The (11-1) surface of RbInAgAuS3 (Cc) was studied in ML-r²SCAN, where its predicted E_gap at the surface equals 1.79 eV.
Within ML-r2SCAN+rVV10, Cu3Sn4I (copper tin iodide) (#12) is found to have a binding energy per atom relative to free atoms (SOC included) of 3.27 eV atom⁻¹.